Task: estimate the ML-r2SCAN+rVV10 with HSE06 band edges result for Sb_S in BaS2 in I4/mmm, tetragonal (in the growth that favours it most) (remark: further charges may be stable).
Answer: midgap formation energy 2.7 eV